Rough figures, taken from calculations and perturbed at random

* hexagonal lanthanum(III) oxide (P-3m1, #164), Si incorporated on the La sublattice adjacent to Sr incorporated on the La sublattice: approximate hybrid DFT (HSE06) (remark: the host may rearrange around Si_La–Sr_La(+2)) transition level above valence band (+2/+1) 0.46 eV
* 4H-carborundum, Al incorporated on the Si sublattice adjacent to Be incorporated on the Si sublattice: approximate hybrid DFT (HSE06) binding energy (positive if they attract) (Al_Si(-1) + Be_Si(-1) → Al_Si–Be_Si(-2)) -0.39 eV
* CuAu-I ordered InGaAs2 (P-4m2), Si on In's site next to a vacancy of In, an ordered alloy: approximate hybrid DFT (HSE06) transition level above valence band (0/-1) -0.78 eV
* 2H-molybdenum(IV) sulfide, N incorporated on the S sublattice adjacent to Ta incorporated on the Mo sublattice: approximate hybrid DFT (HSE06) transition level above valence band (-1/-2) 0.94 eV
* gallium(III) arsenide, Mg incorporated on the Ga sublattice adjacent to Te incorporated on the As sublattice: approximate hybrid DFT (HSE06) binding energy (positive if they attract) (Mg_Ga(-1) + Te_As(+1) → Mg_Ga–Te_As(0)) 0.85 eV
* sapphire (aluminium oxide), F incorporated on the O sublattice adjacent to Hf incorporated on the Al sublattice: approximate hybrid DFT (HSE06) (remark: some electrons of F_O–Hf_Al(-3) may be the host's own; some electrons of F_O–Hf_Al(-4) may be the host's own) transition level above valence band (-3/-4) 8.27 eV
* bixbyite In2O3 (Ia-3), Sn on In's site next to Ti on In's site: approximate hybrid DFT (HSE06) binding energy (positive if they attract) (Sn_In(+1) + Ti_In(+1) → Sn_In–Ti_In(+2)) 0.02 eV
* CaF2 (Fm-3m), interstitial F next to interstitial F: approximate hybrid DFT (HSE06) binding energy (positive if they attract) (F_i(0) + F_i(0) → F_i–F_i(0)) 0.16 eV